Neural-network predictions for real and hypothetical materials (not calculations)

orthorhombic Y3Pt4In4 in Immm / ML-r2SCAN / estimated band gap with spin-orbit coupling: 0.0 eV
orthorhombic SrEr6Mn2Zn10Pd3 in Immm / ML-r2SCAN / Poisson ratio: 0.29
orthorhombic CuIrSn2 in Cmcm / ML-rev-vdW-DF2 / density: 11 g/cm³
orthorhombic Sc3Si2Sb in Pmm2 / ML-r2SCAN / states at Fermi level: 0.45 per eV per atom
tetragonal Sc3Si6N11 in P4bm / ML-r2SCAN shifted to the HSE06 gap / birefringence at long wavelengths: 0.04
hexagonal YCu3Rh2 in P6/mmm / ML-r2SCAN / permittivity at 633 nm (ε2): 20
tetragonal Rb2Na4Fe2O5 in P42/mnm / ML-r2SCAN+U shifted to the HSE06 gap / birefringence at 589 nm: 0.020
tetragonal AgScSe2 in I-42d, Va_Sc, in the growth limit that most favours this defect / ML-r2SCAN+rVV10 with HSE06 band edges (remark: further charges may be stable) / formation energy with Fermi level at valence band top (charge -1): 3.1 eV
monoclinic Li3Nd2PH2S6 in P2 / ML-r2SCAN+rVV10 shifted to the HSE06 gap (remark: 4f levels left out) / estimated onset above band gap: 0.67 eV
cubic Zr3Ru4Bi in Im-3m / ML-r2SCAN+rVV10 / density: 11 g/cm³
orthorhombic RbSr2BiO5 in Immm / ML-HSE06 / estimated band gap with spin-orbit coupling: 2.9 eV
triclinic MgPt3Al in P-1 / ML-r2SCAN / states at Fermi level with spin-orbit coupling: 0.30 per eV per atom